Machine-learning estimates, not calculations

| formula | functional | remark | work of separation [J/m²] |
|---|---|---|---|
| cubic ScPt₃(100) on top of rhombohedral LaCuO₂(011̄2) | ML-r²SCAN+rVV10 | this method failed a lab check: work of separation | 1.7 |
| orthorhombic Ta₅B₆(010) on top of cubic Ni(100) | ML-r²SCAN+rVV10 | - | 5.7 |
| trigonal SrMg₂N₂(101̄1) on top of trigonal BaMg₂As₂(101̄1) | ML-r²SCAN+rVV10 | - | 0.9 |
| tetragonal AgYTe₂(001) on top of cubic Cs₂PbCl₆(100) | ML-r²SCAN+rVV10 | - | 0.4 |
| rhombohedral RbLaS₂(101̄4) on top of orthorhombic BaAu₂P₄(001) | ML-r²SCAN+rVV10 | - | 0.6 |
| hexagonal SrAgP(101̄2) on top of orthorhombic AlTaO₄(001) | ML-r²SCAN+rVV10 | - | 1.2 |
| cubic PbTe(110) on top of orthorhombic CaPtO₃(110) | ML-r²SCAN+rVV10 | - | 1.1 |
| cubic Ir₃Ge₇(100) on top of orthorhombic YCuS₂(100) | ML-r²SCAN+rVV10 | this method failed a lab check: work of separation | 1 |